Output of a DFT surrogate for real and hypothetical materials:

1. orthorhombic In<sub>2</sub>NbO<sub>5</sub> in Pnma, #62, Li interstitial (Li<sub>i</sub>): ML-r²SCAN with HSE06 band edges (remark: further charges may be stable) transition level above valence band (+1/0) 1.56 eV
2. trigonal SiAs<sub>2</sub>H<sub>20</sub>C<sub>6</sub>N<sub>2</sub> in P-3m1, #164: ML-r2SCAN meta-GGA energy of formation -0.14 eV per atom
3. cubic K<sub>4</sub>Mg<sub>3</sub>VF<sub>12</sub> in Im-3m, #229: ML-HSE06 hybrid DFT electronic permittivity 2.02
4. Au(111) on Nb2O5(111) (B-type pentoxide structure): ML-r²SCAN+rVV10 (remark: this method failed a lab check) work of separation 0.55 J/m²
5. film of Al<sub>3</sub>Sc(111) on Mo-ended Mo<sub>3</sub>Si(001): ML-r²SCAN+rVV10 (remark: this method failed a lab check) work of separation 3.21 J/m²
6. Li3SbS4 in I-42m, (100) surface: ML-r²SCAN+rVV10 surface energy 0.47 J/m²
7. rhombohedral NiSc<sub>2</sub>O<sub>4</sub> in R-3m, #166: ML-r²SCAN+U (remark: without LO-TO splitting) top optical phonon 652 cm⁻¹
8. Ge3TeO8 in P1: ML-r2SCAN meta-GGA bulk modulus 37.1 GPa